Neural-network predictions (not simulated directly).

1. NaZrTe2(101) surface (I41/amd, tetragonal): ML-r²SCAN electron work function 3.26 eV
2. amorphous Ga47As21Si8Te24: ML-r2SCAN+D3 (remark: a learned potential made the glass) ΔEf -0.25 eV/atom
3. Fm-3m KCl(100) on F-43m InP(100), fit 2: ML-r2SCAN+rVV10 with HSE06 band edges valence-band offset (KCl minus InP) -3.26 eV
4. CaGeO3/LaAlxSc1−xO3 (x = 0.25), strained to Ba0.5Pb0.5SnO3 (001): an ML model of a dielectric-dependent hybrid + SOC (remark: this method failed a lab check) conduction-band offset (LaAl0.25Sc0.75O3 minus CaGeO3) 3.10 eV
5. Cu (Fm-3m), dilute Ba solute: ML-r²SCAN solution energy E_sol (elemental solute reference) 4.31 eV
6. MgO(100) (Fm-3m) with a LaB6(111) (Pm-3m) overlayer: ML-r2SCAN+rVV10 with HSE06 band edges (remark: this method failed a lab check) n-type Schottky barrier height 3.11 eV
7. MgPd3B(110) surface (Pm-3m, cubic): ML-RPBE RPBE ΔE_ads(*H) -0.30 eV
8. OsO(PO4) (C2/c): ML-HSE06 predicted VBM–CBM gap 1.64 eV
9. Cd3SiO5 (P4/nmm), I on O's site: ML-r2SCAN with HSE06 band edges (remark: further charges may be stable) charge-state transition level (+1/0) referenced to the VBM 2.49 eV
10. K2CdF4 (Fd-3m, cubic): ML-r²SCAN elastic shear modulus 10.9 GPa
11. TeSe glass (atomic ratio Te:Se = 35:65): ML-r2SCAN+rVV10 (remark: a learned potential made the glass) Young's modulus E 15.3 GPa
12. Pb(111)–In2O3(11−20) (corundum type) interface: ML-r2SCAN+rVV10 (remark: this method failed a lab check) separation work 0.82 J/m2
13. β-AlGaO3/β-Ga2O3, strained to β-Al1.25In0.25Ga0.5O3 (−201): an ML model of a dielectric-dependent hybrid + SOC (remark: this method failed a lab check) valence-band offset (β-AlGaO3 minus β-Ga2O3) -0.21 eV
14. Zr6Ge4Te2PdAu10 (P-62m, hexagonal): ML-r²SCAN bulk modulus B0 127 GPa
15. Mg9Cu12NiAs3Pd15 (R-3m, rhombohedral): ML-r²SCAN elastic shear modulus 40.4 GPa
16. Na6ScTlO6 (Cm): ML-r²SCAN predicted VBM–CBM gap 1.79 eV
17. sodalite-type Mg4P6N12S, point defect Li_{Mg}: ML-HSE06 (remark: further charges may be stable) charge-state transition level (0/-1) referenced to the VBM 0.84 eV
18. Sr2CaSe3 (P42/mnm, tetragonal): ML-r2SCAN+rVV10 effective mass of holes 0.83 mₑ
19. Ba3Ir7B2 (P1, triclinic): ML-PBEsol electron-phonon resistivity at 300 K 85 uOhm cm
20. Sc3Zr5N8 (R-3m, rhombohedral): ML-r²SCAN elastic shear modulus 172 GPa
21. PbGd2Ru2O7 (R32, rhombohedral): ML-r²SCAN bulk modulus B0 148 GPa
22. NaScW2O8 (P2/c): ML-r²SCAN static k value 14.3
23. Ge3As4Te3 glass: ML-r2SCAN with HSE06's shift (remark: a learned potential made the glass; this method failed a lab check) predicted Tauc gap energy ET 0.53 eV
24. Mg(0001)–molybdenum disilicide-structured MoSi2(101) interface: ML-r2SCAN+rVV10 (remark: this method failed a lab check) separation work 2.15 J/m2
25. 1L-SnO/Au(111): ML-r2SCAN+rVV10 with HSE06 band edges (remark: this method failed a lab check) n-type Schottky barrier height 1.49 eV
26. CsAu2Ag3 (P-3m1, trigonal): ML-r²SCAN elastic shear modulus 14.6 GPa
27. CaAg2ZnF8 (P-1): ML-r²SCAN (remark: without LO-TO splitting) top zone-centre optical mode 481 1/cm
28. Dy2Ti2Ag (Pmna, orthorhombic): ML-r²SCAN elastic shear modulus 30.2 GPa
29. Sc11Mg9Al4 (Cmmm): ML-r2SCAN+rVV10 bulk modulus B0 58 GPa
30. Nb13.5La10.5Si8.9O67.2 glass: ML-r2SCAN+rVV10 (remark: a learned potential made the glass) Young's modulus E 72 GPa
31. GeAs glass: ML-r2SCAN+D3 (remark: a learned potential made the glass) predicted electronic gap not counting tail states 1.34 eV
32. CrGeTe (R-3m, rhombohedral): ML-r²SCAN bulk modulus B0 30.4 GPa